Calculated results with some random noise added

crystal  case  method  remark  binding energy (positive if they attract) (Al_Hf(0) + Sc_Hf(0) → Al_Hf–Sc_Hf(0)) [eV]
m-hafnium(IV) oxide  Al substituting for Hf adjacent to Sc substituting for Hf  approximate HSE06 hybrid DFT  the host may rearrange around Al_Hf–Sc_Hf(0)  1.69